Machine-learning estimates for possibly hypothetical materials (not first-principles results)

* La3ONS2 (C2/m): ML-r2SCAN meta-GGA e⁻ polaron eff. mass 1.84 m_0
* cubic SrTiO3 (110)/orthorhombic BaPdS2 (010) interface: ML-r2SCAN+rVV10 with HSE06 band edges Ec(SrTiO3) - Ec(BaPdS2) 0.02 eV
* film of tetragonal NbAs (001) on orthorhombic BiInO3 (010), coincidence cell 2: ML-r2SCAN+rVV10 with HSE06 band edges (remark: this method failed a lab check) hole injection barrier 2.34 eV
* C8H12MnN6O4 (P-1): ML-r2SCAN+rVV10 shifted to the HSE06 gap real part of the complex refractive index at 589 nm 1.73